| crystal | symmetry | theory | formation energy per atom [eV/atom] |
|---|---|---|---|
| Rb7La2Sn7Ru7SeO40 | P21 | ML-r2SCAN meta-GGA | -1.70 |